* monoclinic MgSe2F10 (C2/c): ML-r²SCAN+rVV10 and r²SCAN electron Frohlich coupling 6
* orthorhombic Mn3B (Pnma): ML-r2SCAN resistivity times mean free path along best axis 24 ×10⁻¹⁶ Ω m²
* orthorhombic Sn2BeZrO5 (Cmc21): ML-r²SCAN+rVV10 isochoric specific heat at 298 K 0.41 J/(g K)
* Ag2CdGeTe4 (I-42m): ML-r²SCAN+rVV10 and r²SCAN largest harvesting figure 0.1 GPa
* triclinic ZnGa2Te3S (P1): ML-r²SCAN+rVV10 and r²SCAN largest shear d 4 pC/N
* triclinic C24H38Cu4F6N4O4 (P-1): ML-r²SCAN+rVV10 predicted gap slope with log volume 0.2 eV
* tetragonal Ba3In2O4Se2 (I4/mmm): ML-r2SCAN predicted least direct gap slope with log volume -4.3 eV
* Na4Ni7(PO4)6 (Cm): ML-r²SCAN+U distance to the next conduction band of its spin 0.0 eV